# Neural-network predictions for real and hypothetical materials (not calculations)

ML-r2SCAN+rVV10 gives a HgI$_2$ (001)/InN (10$\bar{1}$0) junction (remark: this method failed a lab check) a work of separation of 0.51 J/m².